Output of a DFT surrogate.

[ML-r2SCAN] RhTe on Ge(111): interfacial energy = 0.03 J m-2
[ML-r2SCAN+rVV10] hexagonal Si2Se [P63mc], at T = 300 K: lattice thermal conductivity κ_pure of isotopically pure material = 28.8 W/(m·K)
[ML-r2SCAN with HSE06 band edges] triclinic WK4O5 [P-1], v(K) center (remark: further charges may be stable): acceptor ionization energy (0/-) = 1.46 eV
[ML-r2SCAN] TiSb/Si(110) Schottky contact: interfacial energy = 0.70 J m-2
[ML-r2SCAN] Sr2Zn2V [C2/c]: plasma energy = 1.92 eV
[ML-r2SCAN+rVV10] monolayer TiS3 on TiTe2: ideal work of separation (unrelaxed) = 0.29 J m-2
[ML-HSE06] tetragonal Ag3Ba5F [I4/mcm]: estimated band-gap energy = 0.00 eV
[ML-r2SCAN] monoclinic MnCaOSe [P21/m] (remark: without LO-TO splitting): ω_max(Γ) = 587 cm⁻¹